To the reader: each result here is what a machine-learned model estimates the named functional would give, not a calculation or measurement. Some random noise has been added.

Q: What is the surrogate HSE06 pair binding energy (neutral charge states, negative if unbound) for Sr occupying one Si site adjacent to one Fe atom in place of a host Si atom in SiGe? A: about 0.78 eV.
For Si containing interstitial Ni attached to a complex of one vacancy and four B on adjoining lattice sites, the surrogate HSE06 interstitial detachment energy (cost of moving the added interstitial far from the cluster, all species neutral) is 1.7 eV.
Modelling a layer of Ga(010) on a substrate of WSi2(101) (molybdenum disilicide structure) with 4.9e14 C atoms per square centimetre sandwiched between them (remark: this method has passed no lab check, and failed one on pairs that react) with surrogate r2SCAN+rVV10, one finds that the relaxed adhesion energy (work per area to split the interface, minimized over which surface keeps the impurity) is 2.1 J/m².
Checked the surrogate r2SCAN segregation energy per dopant atom for the Zn interstitial located at the Si(001)/amorphous Sc0.9Al0.1O1.5 boundary (remark: an idealized interface; a learned potential made the glass) and got about -2.3 eV.
Evaluating the segregation energy (best interface site versus semiconductor bulk, negative values favour pile-up) for one W atom in an interstitial position at the interface of SiGe(001) with an overlayer of Sc5Si3 (remark: an idealized interface) with surrogate r2SCAN gives about -2.2 eV.
Note that the surrogate r2SCAN relaxed work of separation for a film of La(001) on A-type sesquioxide-type La2O3(0001) with Mg at an areal density of 4.5 nm^-2 at the interface (remark: not checked against measurements) is 1.0 J/m².
For a film of V(110) on LaAlO3(11-20) (rhombohedral perovskite structure) with S at a coverage of 1/2 ML at the interface (remark: not checked against measurements), we find the surrogate r2SCAN film-substrate work of separation (including relaxation, with the impurity remaining on the surface where it is more stable) to be 0.56 J/m².
Modelling the nearest-neighbour configuration of an interstitial Na atom and substitutional Pd on the Ge site in Ge (Fd-3m) with surrogate HSE06, one finds that the neutral complex binding energy is 1.39 eV.
The value we adopt for the surrogate HSE06 pair binding strength (energy by which the neutral pair lies below its separate neutral constituents) of one Mg atom in place of a host Be atom and an extra Cr atom between lattice sites side by side in BeO is 0.92 eV.
Result for the In(101)/Sr-ended SrVO3(001) (cubic perovskite structure) interface with C at an areal density of 11.0 nm^-2 (remark: this method has passed no lab check, and failed one on pairs that react), surrogate r2SCAN+rVV10 level, relaxed work of adhesion: 0.68 J/m2.
